Surrogate-model predictions for known or invented materials:

| Crystal | Symmetry | Method | Elastic constant (C13) [GPa] |
|---|---|---|---|
| monoclinic Ni₂Se₃O₈ | C2/c, #15 | ML-r2SCAN+U | 33 |
| monoclinic PbY₄S₅ | C2/m, #12 | ML-DFT-r2SCAN | 50 |
| orthorhombic CaPrZn₁₀ | Pmmm, #47 | ML-DFT-r2SCAN | 48 |
| tetragonal Ti₂MoPd | P4/mmm, #123 | ML-DFT-r2SCAN | 120 |
| monoclinic Y₃Ga₂Si₂ | C2/m, #12 | ML-DFT-r2SCAN | 43 |
| tetragonal RbBeAs | P4/nmm, #129 | ML-DFT-r2SCAN | 11 |
| tetragonal TiTaCr₆ | P4/mmm, #123 | ML-DFT-r2SCAN | 61 |
| monoclinic Ca₂IrSi₂ | C2/m, #12 | ML-DFT-r2SCAN | 39 |